Estimated by a model fitted to DFT

[ML-estimated HSE] InGaZnO4 [P2/m], Be on Ga's site next to a vacancy of Zn, an ordered alloy (remark: shallow levels aren't counted): (0/2-) defect level above the top of the valence band = 1.54 eV
[ML-predicted HSE] hexagonal gallium nitride, Y at the Ga position adjacent to Mn at the Ga position (remark: shallow levels aren't counted): (0/1-) defect level above the top of the valence band = 1.76 eV
[surrogate HSE] monoclinic HfO2 [P21/c], Mo on Hf's site next to interstitial Li: binding energy for Fermi level at the host's own trapped hole's level (isolated defects minus complex) = -0.26 eV
[ML-predicted HSE] alpha-quartz silica, interstitial N adjacent to Ge at the Si position (remark: shallow levels aren't counted): (1+/0) defect level above the top of the valence band = 2.61 eV
[estimated HSE] ordered Hf0.5Zr0.5O2 [Pc, #7], interstitial Co adjacent to W at the Hf position, ordered arrangement of the alloy atoms: binding energy for (W_Hf-Co_i)^5+ formed from W_Hf^2+ + Co_i^3+ (isolated defects minus complex) = -0.57 eV
[ML-HSE] Si (silicon) [Fd-3m, #227], Au_i migration, diamond-cubic, 1- charge state: migration barrier = 0.65 eV
[ML-estimated HSE] bixbyite In2O3 [Ia-3], I on O's site next to interstitial F: binding energy for (I_O-F_i)^3+ formed from I_O^3+ + F_i^0 (isolated defects minus complex) = 0.99 eV
[surrogate HSE] ZnTe [F-43m], B on Zn's site next to Cd on Zn's site: binding energy for Fermi energy at mid-gap (isolated defects minus complex) = 0.18 eV
[ML-HSE] β-silicon carbide, interstitial F adjacent to F at the Si position: binding energy for neutral pair from neutral constituents (isolated defects minus complex) = 4.67 eV
[estimated r²SCAN] HfSiO4 [I41/amd], Ni migration by the interstitial mechanism, zircon-type, charge +1: migration barrier = 0.48 eV
[surrogate HSE] wurtzite aluminum nitride, interstitial O adjacent to Zn at the Al position (remark: shallow levels aren't counted): (1+/0) defect level below the bottom of the conduction band = 5.13 eV
[estimated HSE] beta-Ga2O3 [C2/m], Cl on O's site next to Cu on Ga's site (remark: shallow levels aren't counted): (0/1-) defect level above the top of the valence band = 2.38 eV